Predictions of a model fitted to DFT for materials that may not exist:

Y$_{3}$MnAlO$_{7}$ [P6$_{3}$]
functional: ML-r²SCAN
highest phonon frequency ω$_{max}$: 819 cm-1

Tl$_{6}$WO$_{6}$ [R-3]
functional: ML-r²SCAN
highest phonon frequency ω$_{max}$: 733 cm-1

Rb$_{3}$Be$_{2}$Sn$_{4}$As$_{5}$ [P2$_{1}$/c]
functional: ML-r2SCAN+rVV10
highest phonon frequency ω$_{max}$: 519 cm-1

SrTaGeB$_{2}$Rh [Pnma]
functional: ML-r²SCAN
highest phonon frequency ω$_{max}$: 718 cm-1

Na$_{4}$Be$_{3}$(PO$_{4}$)$_{3}$Br [P-43n]
functional: ML-r²SCAN
highest phonon frequency ω$_{max}$: 1210 cm-1

K7Ca2ThRhO10 [C2/m]
functional: ML-r²SCAN
highest phonon frequency ω$_{max}$: 609 cm-1

Y6Zr6Zn2Bi3C5 [P63/mmc]
functional: ML-r²SCAN
highest phonon frequency ω$_{max}$: 585 cm-1

AcMn(SeO$_{3}$)$_{2}$Cl [P-1]
functional: ML-r2SCAN+U
highest phonon frequency ω$_{max}$: 843 cm-1